MgFeOS [P6₃mc]; ML-r2SCAN and HSE06; ε_inf: 4.94
Mg₂Hf₂OHF₁₃ [P1]; ML-DFT-HSE06; ε_inf: 2.03